Neural-network predictions for real and hypothetical materials

crystal	method	remark	mass density [g/cm3]
non-crystalline Te78P15Se7	ML-r2SCAN+rVV10	a learned potential made the glass	5.33
a-Fe92Y4C4	ML-DFT (r2SCAN)	a learned potential made the glass	7.36
a-Fe59Zr16B13Ti12	ML-DFT (r2SCAN)	a learned potential made the glass	6.83
non-crystalline SnO2-In2O3-Al2O3 (molar ratio 63.9:29.3:6.8)	ML-r2SCAN+rVV10	a learned potential made the glass	6.47
non-crystalline Al2O3-Ta2O5-Na2O (molar ratio 57:32:11)	ML-r2SCAN+rVV10	a learned potential made the glass	5.14
non-crystalline SiO2-Ta2O5-Bi2O3 (molar ratio 64.9:31.1:4.1)	ML-r2SCAN+rVV10	a learned potential made the glass	5.07
amorphous Co85B10Mo5	ML-DFT (r2SCAN)	a learned potential made the glass	8.78
non-crystalline Sb57Se27Ge16	ML-r2SCAN+rVV10	a learned potential made the glass	5.65
non-crystalline Sb72Al20P8	ML-r2SCAN+rVV10	a learned potential made the glass	5.39
non-crystalline ZnO-SiO2 (molar ratio 64:36)	ML-r2SCAN+rVV10	a learned potential made the glass	4.13
amorphous Al56Ta36Ni8 oxynitride with 90% N	ML-r2SCAN+rVV10	a learned potential made the glass	6.44
non-crystalline Hf0.68Zr0.32O1.17N0.55	ML-r2SCAN+rVV10	a learned potential made the glass	8.53
amorphous Si68Mo32	ML-DFT (r2SCAN)	a learned potential made the glass	5.83
a-W68Zr26Ni6	ML-DFT (r2SCAN)	a learned potential made the glass	14.34
a-Mo52Ti48	ML-DFT (r2SCAN)	a learned potential made the glass	7.36
non-crystalline TiO2-Al2O3-Nb2O5 (molar ratio 51.9:25.2:23)	ML-r2SCAN+rVV10	a learned potential made the glass	3.99
non-crystalline Li2O-ZrO2-Y2O3-Al2O3 (molar ratio 52.9:31.9:10.1:5)	ML-r2SCAN+rVV10	a learned potential made the glass	3.72
non-crystalline Ge66Si19Hf15	ML-DFT (r2SCAN)	a learned potential made the glass	6.76
amorphous Al73Ba12Si12Ti3 oxide	ML-r2SCAN+rVV10	a learned potential made the glass	3.37
non-crystalline Se94Hf6	ML-r2SCAN+rVV10	a learned potential made the glass	4.44
amorphous Ag60B32Ca8 oxynitride with 53% N	ML-r2SCAN+rVV10	a learned potential made the glass	5.64
a-W62Zr38	ML-DFT (r2SCAN)	a learned potential made the glass	13.22
non-crystalline ZnO-WO3-SiO2 (molar ratio 61:20:19)	ML-r2SCAN+rVV10	a learned potential made the glass	5.26
non-crystalline Te35Se27Ge21In17	ML-r2SCAN+rVV10	a learned potential made the glass	5.35